Estimated by a model fitted to DFT

## cubic Rh2P (110)/hexagonal MoN (10-11)
ML-predicted r2SCAN+rVV10 results
work of separation: 3 J/m²

## tetragonal Zr2Ni (211)/orthorhombic IrGe (101)
ML-predicted r2SCAN+rVV10 results
work of separation: 4.2 J/m²

## hexagonal Mo2GaC (0001)/cubic ScPt3 (111)
ML-predicted r2SCAN+rVV10 results
work of separation: 4.71 J/m²

## cubic VN (100)/triclinic Mg2V2O7 (001)
ML-predicted r2SCAN+rVV10 results
remark: this method failed a lab check: work of separation
work of separation: 1.25 J/m²

## cubic LaRu2 (110)/trigonal Ta2C (01-11)
ML-predicted r2SCAN+rVV10 results
work of separation: 3.99 J/m²

## tetragonal SmSF (001)/monoclinic SrAl4O7 (110)
ML-predicted r2SCAN+rVV10 results
work of separation: 1.14 J/m²

## orthorhombic Li2PdO2 (011)/tetragonal CuBS2 (103)
ML-predicted r2SCAN+rVV10 results
work of separation: 0.78 J/m²

## cubic LaSe (100)/hexagonal Co (10-11)
ML-predicted r2SCAN+rVV10 results
work of separation: 2.15 J/m²

## tetragonal Ba2PbO4 (110)/hexagonal Li3N (10-10)
ML-predicted r2SCAN+rVV10 results
work of separation: 1.27 J/m²

## trigonal Ac2O3 (0001)/monoclinic HfZrO4 (001) [ferroelectric hafnia (100)]
ML-predicted r2SCAN+rVV10 results
work of separation: 1.96 J/m²

## Pm-3m YAg(110) on P6/mmm YB2(11-20)
ML-predicted r2SCAN+rVV10 results
work of separation: 2.43 J/m²

## Fm-3m TiC(100) on Cmcm CaPtO3(010)
ML-predicted r2SCAN+rVV10 results
remark: this method failed a lab check: work of separation
work of separation: 1.81 J/m²